These calculated values have been blurred a little, so none is exact

{"formula": "rutile GeO2", "case": "Sb_Ge-V_O pair", "xc": "approximate HSE06", "+3/+1 charge-state transition energy above the VBM [eV]": 1.66}